Properties predicted by machine learning:

Calculations on Sm2(CN2)3 (C2/m) with ML-r2SCAN meta-GGA (remark: without LO-TO splitting) yield a top optical phonon of 2117 cm-1.
With ML-r2SCAN+rVV10 with HSE06 band edges, we obtain for CuAu(101) on SnO2(110) (rutile structure) an electron barrier of -0.11 eV.
Calculations on BiHoS3 (Pnma) with ML-r2SCANh yield an electronic permittivity of 7.88.
With ML-r2SCAN meta-GGA, we obtain for Sr2PoO4 (F-43m) a bulk modulus of 75 GPa.
With ML-r2SCAN+rVV10 with HSE06 band edges, we obtain for monolayer TiS3 on a Pt(111) electrode (remark: this method failed a lab check) an electron barrier of 0.24 eV.
Calculations on a SbIn2(131) slab (Cmcm) with ML-RPBE yield an adsorption energy of H by RPBE of 0.46 eV.
With ML-r2SCAN meta-GGA, we obtain for a Cu3Zr gate electrode on a-Al2O3 (remark: a learned potential made the glass; this method failed a lab check) an effective work function of 3.90 eV.
With ML-r2SCAN meta-GGA, we obtain for Rh3Pt12In (P4/mmm) a phonon-limited resistivity at 300 K of 26.5 μΩ cm.
With ML-r2SCAN+rVV10, we obtain for a neutral Se monovacancy in YAgSe2 (P-42_1m) (Se-rich) a defect formation energy of 3.11 eV.
With ML-r2SCAN meta-GGA, we obtain for the (001) surface of Zr3RuB4 (Pmmm) a work function of 3.74 eV.
With ML-r2SCAN meta-GGA, we obtain for the (110) surface of MgZr4Au5 (P4/mmm) a work function of 3.98 eV.
Calculations on VNiSi (Pnma) with ML-HSE06 hybrid DFT yield an energy of formation of -0.68 eV/atom.